# ML estimates for real and hypothetical materials

At the ML-r2SCAN+rVV10 level, amorphous Hf93Ti7 oxynitride with 31% N (remark: a learned potential made the glass) shows a formation energy of -3.05 eV/atom.

According to an ML model of a dielectric-dependent hybrid + spin-orbit coupling, the β-(In<sub>0.125</sub>Ga<sub>0.875</sub>)<sub>2</sub>O<sub>3</sub>–β-(Al<sub>0.75</sub>Ga<sub>0.25</sub>)<sub>2</sub>O<sub>3</sub> heterointerface, pseudomorphic on β-Al<sub>0.25</sub>Ga<sub>1.75</sub>O<sub>3</sub>(−201) (remark: this method failed a lab check) has a hole barrier from the first layer into the second of 0.52 eV.

At the ML-r²SCAN level, LaSc<sub>3</sub> (No. 187) shows a plasma frequency of 2.57 eV.

According to an ML model of the study of adsorption in HSE06 (starting from r2SCAN's structures), the (104) surface plane of CrGeHf (No. 139) has an adsorption energy of O by HSE06 of -2.32 eV.

According to an ML model of the study of a defect (r2SCAN, against HSE06's band edges), interstitial C in In<sub>2</sub>O<sub>6</sub>W (No. 19) (remark: further charges may be stable) has a defect's formation energy in mid-gap, under the growth that favours it of -0.33 eV.

At the ML-r2SCAN+rVV10 level, AlBeLiNiO<sub>4</sub> (No. 82) shows a shear modulus of 71 GPa.

According to ML-r²SCAN, B<sub>3</sub>Cd<sub>6</sub>F<sub>4</sub>N<sub>7</sub>Sr (No. 62) (remark: without LO-TO splitting) has a highest zone-center phonon frequency of 1743 cm-1.

According to ML-r²SCAN, a Ga<sub>3</sub>Ta electrode on Al<sub>2</sub>O<sub>3</sub> (remark: a learned potential made the glass) has a unrelaxed work of separation of 0.69 J/m².

According to ML-HSE06 on a learned potential's paths, O vacancy (V<sub>O</sub>) diffusion in kusachiite (Bi<sub>2</sub>CuO<sub>4</sub>) (ion charge: -2, path: the easiest) has a migration barrier of 0.63 eV.

At the ML-r2SCAN with HSE06 band edges level, a Cu vacancy in Ac<sub>3</sub>CrCuTe<sub>7</sub> (No. 173) (optimal growth conditions for forming the defect) (remark: further charges may be stable) shows a formation energy with Fermi level in mid gap of 0.23 eV.

According to ML-HSE06 + spin-orbit coupling, InAs/In0.375Al0.625Sb on InSb(110) (remark: this method failed a lab check) has an electron barrier from the first layer into the second of 1.47 eV.

At the ML-r²SCAN level, Hf2Mn10Ge9Pd3 (Cmmm) shows an estimated band gap of 0.00 eV.

According to ML-HSE06, a Sb self-interstitial in ordered In<sub>0.875</sub>Al<sub>0.125</sub>Sb (No. 216) (remark: further charges may be stable) has a transition level above valence band (0/-1) of 0.59 eV.

According to ML-RPBE, the (0001) surface plane of IrO<sub>6</sub>Pt<sub>2</sub> (No. 164) has an adsorption energy of OH by RPBE of 1.72 eV.

According to ML-r²SCAN, BaBeO<sub>8</sub>Se<sub>2</sub> (No. 148) has a formation energy of -1.61 eV/atom.

According to ML-r²SCAN, AlGeSe<sub>3</sub>SiZr<sub>3</sub> (No. 55) has a shear modulus of 68 GPa.